| compound | space group | method | remark | estimated bandgap energy [eV] |
|---|---|---|---|---|
| Co$_{8}$InS$_{8}$ | Fm-3m, #225 | ML-HSE06 | - | 0.0 |
| CdNa$_{3}$O$_{5}$Sb | P-1, #2 | ML-GW (G₀W₀@r²SCAN) | - | 4.1 |
| OS$_{2}$Tb$_{2}$ | P2$_{1}$/c, #14 | ML-HSE06 | 4f levels left out | 3.6 |
| F$_{10}$In$_{3}$K | Pmma, #51 | ML-HSE06 | - | 6.0 |
| Y2MoO5 | P4/m | ML-HSE06 | - | 1.4 |
| KHg2Br4 | P-1 | ML-HSE06 | - | 3.0 |
| famatinite-type Ga$_{3}$InN$_{4}$ | - | ML-DD-r²SCANH with spin-orbit coupling | - | 2.4 |
| Cs$_{4}$I$_{5}$Tl | Immm, #71 | ML-HSE06 | - | 4.1 |
| Hf3Si4PtO16 | P3 | ML-HSE06 | - | 3.8 |
| F$_{4}$Ge$_{8}$O$_{23}$V$_{9}$ | P-1, #2 | ML-HSE06 | - | 1.8 |
| AsO$_{2}$SSc | Pnma, #62 | ML-HSE06+D3 | - | 2.6 |
| C$_{14}$H$_{26}$N$_{4}$O$_{8}$S | P1, #1 | ML-DD-r²SCANH with spin-orbit coupling | - | 7.7 |
| Cu2CeRbF8 | I422, #97 | ML-HSE06 | - | 1.1 |
| GeLi$_{2}$Pb$_{2}$S$_{6}$ | P42$_{1}$2, #90 | ML-HSE06 | - | 1.5 |
| BBe$_{2}$NaO$_{4}$ | P2/c, #13 | ML-G0W0 with spin-orbit coupling | - | 9.1 |
| MnS$_{6}$Ta$_{3}$ | P6$_{3}$22, #182 | ML-HSE06 | - | 0.0 |
| HgCa(CO3)2 | R-3 | ML-DD-r²SCANH with spin-orbit coupling | - | 5.4 |
| CrCsCuBr3 | P21/m | ML-HSE06 | - | 1.7 |
| C$_{16}$H$_{18}$O$_{8}$Be | C2, #5 | ML-HSE06 | - | 4.3 |
| LaO$_{9}$Ta$_{3}$ | Pnma, #62 | ML-HSE06 | - | 4.3 |
| Be$_{2}$HfSe$_{5}$Sn$_{2}$ | C2/m, #12 | ML-HSE06 | - | 0.0 |
| BiO$_{32}$Sc$_{4}$Sr$_{8}$TaV$_{6}$ | P1, #1 | ML-HSE06 | - | 1.9 |
| Am$_{2}$Te$_{9}$Y | Cmcm, #63 | ML-HSE06 | - | 0.0 |
| K3SrNi2H27C6O30 | P-1 | ML-HSE06 | - | 5.7 |
| K$_{2}$MgPuSe$_{4}$ | P2$_{1}$/m, #11 | ML-HSE06 | - | 1.2 |
| Fr$_{3}$HPo | Pm-3m, #221 | ML-HSE06 | - | 2.3 |
| O$_{2}$Pb$_{3}$Zr$_{9}$ | P-3m1, #164 | ML-HSE06 | - | 0.0 |
| Cl$_{6}$Cs$_{2}$HLa | Cm, #8 | ML-HSE06 | - | 6.0 |
| Y4Ag4Sn4Cl21F3 | P-31c | ML-HSE06 | - | 3.9 |
| Al$_{7}$Ga$_{6}$Sb$_{13}$ | R3, #146 | ML-HSE06 | - | 1.4 |
| Li$_{4}$O$_{5}$Zr | C2/m, #12 | ML-HSE06 | - | 4.7 |
| C$_{2}$HgMo | P6$_{3}$mc, #186 | ML-HSE06 | - | 0.0 |